Estimates, from a fitted model

For each compound: ML-estimated melting point [kelvin]; ML-estimated rigidity [GPa]
GaO is 1619 38.1
SiV4Se8 is 1465 32.7
Tl$_{3}$Sr is 960 14.2
Bi$_{2}$Rb$_{3}$ (C2/c, #15) is 796 6.4
Al$_{9}$Ru$_{8}$Nd$_{26}$ is 1052 22.1
CdLa$_{2}$CsF$_{9}$ is 1252 25.2
PrCs$_{3}$Br$_{6}$ is 1035 6.0
Fe$_{3}$InSe$_{4}$BrCl$_{21}$ is 491 6.3
FeP$_{6}$ is 1251 102
TlNi is 1100 43.1
Sr3CrO6 is 1602 27.6
CaNaSb is 1350 22.6
KCl$_{0.1}$Br$_{0.9}$ is 965 7.9
AlLiS$_{2}$ is 1498 23.4
LiTmO2 is 2172 60
MnPPt is 1327 51
Rb$_{2}$SiAg$_{2}$Se$_{4}$ is 1031 10.2
LuLiSe$_{2}$ (Pna2$_{1}$, #33) is 1724 28.7
ScYbO$_{3}$ is 2579 86
Au$_{5}$Ni$_{8}$ is 1372 54
Yb$_{3}$As$_{5}$S$_{12}$ is 968 16.8
SrMg18Ga2Si5Ge6 is 1250 45.0
MgLi$_{2}$SiSe$_{4}$ is 1111 15.5
Ia-3d Er3Fe5O12 is 1902 74